ML estimates for real and hypothetical materials (not simulated directly):

We ran ML-r2SCAN meta-GGA on Zr6FeTc4Se (I4/mmm) and found that its modulus of elasticity is 178 GPa.
When tetragonal Co5TiMg4 (P4/mmm) is calculated with ML-r2SCAN meta-GGA, the modulus of elasticity is 166 GPa.
When rhombohedral Mg2GaSbO6 (R3) is calculated with ML-r2SCAN+rVV10, the modulus of elasticity is 252 GPa.
We ran ML-r2SCAN+U on Fe3RuO8 (Cm) and found that its modulus of elasticity is 164 GPa.